Properties predicted by machine learning for known or invented materials (not first-principles results)

compound & functional & remark & result \\
\hline
In$_{0.25}$Ga$_{0.75}$As$_{0.1875}$Sb$_{0.8125}$/MgSe heterojunction, coherently strained to (001)-oriented InP & ML-HSE06 with spin–orbit coupling & this method failed a lab check & conduction-band edge of MgSe above that of In$_{0.25}$Ga$_{0.75}$As$_{0.1875}$Sb$_{0.8125}$ 0.43 eV \\
Ge/Si$_{0.71875}$Ge$_{0.21875}$Sn$_{0.0625}$ heterojunction, coherently strained to (001)-oriented Si & ML-HSE06 with spin–orbit coupling & this method failed a lab check & conduction-band edge of Si$_{0.71875}$Ge$_{0.21875}$Sn$_{0.0625}$ above that of Ge -0.35 eV \\
In0.5625Ga0.4375As0.5625P0.4375/GaAs on InP(001) & ML-HSE06 with spin–orbit coupling & this method failed a lab check & conduction-band edge of GaAs above that of In$_{0.5625}$Ga$_{0.4375}$As$_{0.5625}$P$_{0.4375}$ 0.03 eV \\
In0.4375Ga0.5625As/In0.8125Al0.1875As on InP(001) & ML-HSE06 with spin–orbit coupling & this method failed a lab check & conduction-band edge of In$_{0.8125}$Al$_{0.1875}$As above that of In$_{0.4375}$Ga$_{0.5625}$As 0.08 eV \\
Al$_{0.6875}$Ga$_{0.3125}$As$_{0.5}$P$_{0.5}$/GaAs heterojunction, coherently strained to (001)-oriented Al$_{0.125}$Ga$_{0.875}$P & ML-HSE06 with spin–orbit coupling & this method failed a lab check & conduction-band edge of GaAs above that of Al$_{0.6875}$Ga$_{0.3125}$As$_{0.5}$P$_{0.5}$ 0.30 eV \\
ZnCdSe (Zn fraction 0.125)/ZnMgSe (Zn fraction 0.125) heterojunction, coherently strained to (001)-oriented Zn$_{0.625}$Cd$_{0.375}$Se & ML-HSE06 with spin–orbit coupling & this method failed a lab check & conduction-band edge of Zn$_{0.125}$Mg$_{0.875}$Se above that of Zn$_{0.125}$Cd$_{0.875}$Se 1.11 eV \\
AlAsSb (Sb fraction 0.0625)/AlAsP (P fraction 0.4375) heterojunction, coherently strained to (001)-oriented In$_{0.5}$Al$_{0.5}$As & ML-HSE06 with spin–orbit coupling & this method failed a lab check & conduction-band edge of AlAs$_{0.5625}$P$_{0.4375}$ above that of AlAs$_{0.9375}$Sb$_{0.0625}$ -0.21 eV \\
Al$_{0.1875}$Ga$_{0.8125}$As$_{0.1875}$P$_{0.8125}$/AlP heterojunction, coherently strained to (001)-oriented GaAs & ML-HSE06 with spin–orbit coupling & this method failed a lab check & conduction-band edge of AlP above that of Al$_{0.1875}$Ga$_{0.8125}$As$_{0.1875}$P$_{0.8125}$ -0.40 eV \\